* Ni$_5$Gd (space group P6/mmm), (10$\bar{1}$0)-oriented surface: ML-DFT (r2SCAN) E$_{ads}$ of NH$_3$ (r2SCAN) -1.0 eV
* Zr6Ta4Bi5Te10 (space group R-3m), (0001) surface: ML-r2SCAN+rVV10 work function φ 4.8 eV
* Au$_2$Mo$_3$Cr$_3$C$_2$S$_2$ (space group Pma2): ML-DFT (r2SCAN) shear modulus 59 GPa
* film of Fe$_4$N(111) on Ta$_2$O$_5$(100): ML-r2SCAN+rVV10 (remark: this method failed a lab check) ideal work of separation 2.0 J m⁻²
* Au2Pt3O8 (space group C2/m): ML-DFT (r2SCAN) (remark: without LO-TO splitting) highest-frequency Γ mode without LO–TO splitting 653 1/cm
* Si$_{1-x}$Ge$_x$ (x = 0.21875)–In$_{0.1875}$Al$_{0.625}$Ga$_{0.1875}$P heterointerface, (001) orientation, at the in-plane lattice constant of Zn$_{0.625}$Cd$_{0.375}$Se: ML-HSE06 with spin–orbit coupling (remark: this method failed a lab check) barrier height for electrons going from Si$_{0.78125}$Ge$_{0.21875}$ to In$_{0.1875}$Al$_{0.625}$Ga$_{0.1875}$P 0.4 eV
* melt-quenched amorphous Te-Ge-Ga (30 at.% Ge and 19 at.% Ga, balance Te): ML-r2SCAN+D3 (remark: a learned potential made the glass) predicted bandgap energy with band tails omitted 1.1 eV
* SnHf$_6$C (space group R$\bar{3}$): ML-r2SCAN+rVV10 bulk modulus B 125 GPa
* Gd$_3$LaS$_4$Cl$_4$ (space group Amm2): ML-DFT (r2SCAN) E$_{form}$ -2.5 eV per atom
* KLi6SbO6 (space group R-3m): ML-DFT (r2SCAN) ε$_s$ 9
* NbCaO$_3$ (space group Pnma), (001)-oriented surface: an ML model of the study of adsorption in HSE06 (starting from r2SCAN's structures) H adsorption energy (HSE06) -0.6 eV
* amorphous Sn27Ge6Se67: ML-DFT (r2SCAN) (remark: a learned potential made the glass) static relative permittivity ε$_r$ 15
* PbHf$_2$O (space group Cc): ML-r2SCAN+rVV10 E$_{form}$ -1.4 eV per atom
* YPO$_4$ (yttrium orthophosphate) (space group P$\bar{1}$): ML-r2SCAN+rVV10 direction-averaged phonon thermal conductivity of the isotopically pure crystal at 300 K from the Boltzmann transport equation with r2SCAN 5 W m⁻¹ K⁻¹
* melt-quenched amorphous Nb-Hf-S (16 at.% Hf and 13 at.% S, balance Nb): ML-r2SCAN with HSE06's shift (remark: a learned potential made the glass; this method failed a lab check) predicted Tauc optical gap 2.9 eV
* Zn3Pt2 (space group R3m), (11-20) surface: ML-DFT (r2SCAN) work function φ 4.7 eV